Machine-learning estimates, not calculations

[ML-estimated r2SCAN+rVV10] R-3m Pt2Te3(0001) on Cmcm YGe3(001): work of separation per unit area = 0.85 J m⁻²
[ML-estimated r2SCAN+rVV10] copper germanium selenide (010) with a CoPt (100) overlayer (remark: this method failed a lab check: work of separation): work of separation per unit area = 2.23 J m⁻²
[ML-estimated r2SCAN+rVV10] strontium disulfide (112) with a copper dialuminide (211) overlayer (remark: this method failed a lab check: work of separation): work of separation per unit area = 1.06 J m⁻²
[ML-estimated r2SCAN+rVV10] tin dioxide (101) with a LiZn (111) overlayer (remark: this method failed a lab check: work of separation): work of separation per unit area = 2.55 J m⁻²
[ML-estimated r2SCAN+rVV10] lead selenide (100) with a trinickel diselenide (10-11) overlayer (remark: this method failed a lab check: work of separation): work of separation per unit area = 0.82 J m⁻²
[ML-estimated r2SCAN+rVV10] tantalum disilicide (0001) with a SrTl (111) overlayer: work of separation per unit area = 1.92 J m⁻²
[ML-estimated r2SCAN+rVV10] thorium (100) with a Ni3Sn4 (20-1) overlayer: work of separation per unit area = 2.76 J m⁻²
[ML-estimated r2SCAN+rVV10] Ba4Ta2O9 (0001) with a tungsten ditelluride (001) overlayer (remark: this method failed a lab check: work of separation): work of separation per unit area = 0.35 J m⁻²
[ML-estimated r2SCAN+rVV10] barium peroxide (001) with a copper zinc germanium sulfide (001) overlayer: work of separation per unit area = 0.6 J m⁻²
[ML-estimated r2SCAN+rVV10] P63/m Nb3Se4(10-10) on P63/mmc Be(0001): work of separation per unit area = 1.56 J m⁻²
[ML-estimated r2SCAN+rVV10] R-3m Sb(0001) on R-3 MnTiO3(0001) (remark: this method failed a lab check: work of separation): work of separation per unit area = 0.56 J m⁻²
[ML-estimated r2SCAN+rVV10] ytterbium (110) with a dysprosium dihydride (110) overlayer: work of separation per unit area = 1.72 J m⁻²